Estimates, from a fitted model

compound | ML-estimated refractive index
Pb0.5465Mn0.0055Cd0.273Sr0.175F2 | 1.7
Cd3Cs2As2F18 | 1.4
RbKSO4 | 1.5
Lu2SO6 | 1.8